None of the values below was calculated or measured; each is a machine-learned estimate of what the named method would yield. Some random noise has been added.

For the dopant segregation energy of an extra carbon atom between lattice sites at the interface of Si(100) with an overlayer of SiO2 (remark: an idealized interface; a learned potential made the glass), surrogate r2SCAN yields about -0.9 eV.
For the impurity-modified work of separation for an overlayer of Au(001) on ZnF2(110) with hydrogen impurities at 1.4e15 cm⁻² at the buried interface (remark: this method failed a lab check: a work of adhesion's change between two substrates), the surrogate r²SCAN+rVV10 value is 0.55 J/m2.
Surrogate r²SCAN+rVV10 predicts the relaxed interfacial work of separation for Cu(111) on SnO2(101) with an amount of phosphorus equivalent to 0.13 ML between them (remark: this method failed a lab check: a work of adhesion's change between two substrates) to be about 1.27 J/m2.
According to surrogate HSE06, the association energy for neutral defects (energy cost of separating the pair) for Re on Ge's site next to interstitial Au in zinc-blende SiGe (F-43m, an ordered alloy) equals 1.34 eV.
Method: surrogate r2SCAN; property: best-site segregation energy; structure: a substitutional tin atom at the buried interface of Na-covered Si(110) (remark: an idealized interface); value: about -0.56 eV.
Evaluating the segregation energy (dopant energy at the best interface site minus that inside the semiconductor) for an interface between TiIr and Si(110) containing the hafnium interstitial (remark: an idealized interface) with surrogate r2SCAN gives -2.0 eV.
We report the surrogate r2SCAN best-site segregation energy for the zinc interstitial at the V3Si/Si(110) interface (remark: an idealized interface) as -2.3 eV.
Our surrogate HSE06 estimate of the complex binding energy (isolated defects minus complex) for neutral pair from neutral constituents for interstitial Ag next to interstitial vanadium in C (Fd-3m) is about 3.8 eV.
Surrogate HSE06 | nickel at an interstitial site added to a dopant-vacancy complex of composition In4V in diamond-cubic Ge (Fd-3m) (remark: all defects neutral) | binding energy of the added interstitial | 0.9 eV
Method: surrogate HSE06; property: E_bind (neutral defects, energy cost of separating the pair); structure: F on As's site next to interstitial Ag in cubic BAs (F-43m); value: about 3.72 eV.
At the surrogate HSE06 level, the binding energy for neutral pair from neutral constituents (> 0 is attractive) for Ge on the Al site next to Mn on the La site (Ge_Al–Mn_La) in rhombohedral lanthanum aluminum oxide (R-3c, no. 167) is about 1.0 eV.
We report the surrogate r2SCAN film-substrate work of separation (including relaxation, with the impurity remaining on the surface where it is more stable) for the Sb(0001)/RuB2(110) stack with 1.38 ML of chlorine between the layers (remark: not checked against measurements) as 0.01 J/m2.
According to surrogate r2SCAN, the segregation energy (final minus initial energy as the dopant leaves the semiconductor interior for the best interface site) for one aluminum atom in place of a host Si atom located at the Si(111)/YRh boundary (remark: an idealized interface) equals -1.15 eV.
Result for an As–S defect pair (As_Y–S_i) in cubic O3Y2 (#206), surrogate HSE06 level, E_b (positive = bound) for neutral defects: 4.46 eV.
System: a nearest-neighbor Au_Hf–V_O pair in m-HfO2; functional: surrogate HSE06; binding energy of the complex (energy released on pairing) for neutral pair from neutral constituents: 6.35 eV.
For reference, the surrogate HSE06 interstitial trapping energy (energy before capture minus energy after, neutral charge states throughout) for diamond cubic silicon containing carbon at an interstitial site attached to a monovacancy with one Be substituted in its first shell is 5.9 eV.
With the surrogate r2SCAN functional, the interface segregation energy (lowest-energy interface site minus semiconductor bulk site) for an interstitial sodium atom at the interface between PtIn2 (relaxed from COD 9009697) and Si(111) (remark: an idealized interface) works out to -1.7 eV.
Surrogate r2SCAN predicts the work of separation for the W(110)-on-IrO2(100) interface carrying 8.3e14 magnesium atoms per square centimetre (remark: not checked against measurements) to be about 2.7 J/m2.
